Estimates for ideal, clean interfaces

Within ML-r2SCAN+rVV10, HfW2 (100) grown on SrZnF4 (001) (remark: this method failed a lab check: work of separation) is found to have a work per unit area to separate the interface into two free surfaces of 1.98 J/m².
Within ML-r2SCAN+rVV10, Ba2NF (10-14) grown on PrN (100) is found to have a work per unit area to separate the interface into two free surfaces of 0.85 J/m².
Na2O (110) grown on AgCuS (010) was studied in ML-r2SCAN+rVV10, where its work per unit area to separate the interface into two free surfaces equals 0.62 J/m².
TaC (100) grown on tetragonal YSi2 (001) was studied in ML-r2SCAN+rVV10, where its work per unit area to separate the interface into two free surfaces equals 1.43 J/m².
Within ML-r2SCAN+rVV10, NbC (100) grown on Ga3PO7 (11-20) (remark: this method failed a lab check: work of separation) is found to have a work per unit area to separate the interface into two free surfaces of 1.63 J/m².
Rh (111) on TaC (001) was studied in ML-r2SCAN+rVV10 (remark: this method has passed no lab check, and failed one on pairs that react), where its reversible work per unit area to separate the interface into two free surfaces equals 3.9 J/m².
Within ML-r2SCAN+rVV10, Ni3P (110) grown on TiW (100) [bcc (100)] is found to have a work per unit area to separate the interface into two free surfaces of 3.94 J/m².
Within ML-r2SCAN+rVV10, NbIr (101) grown on TaB (010) is found to have a work per unit area to separate the interface into two free surfaces of 5.21 J/m².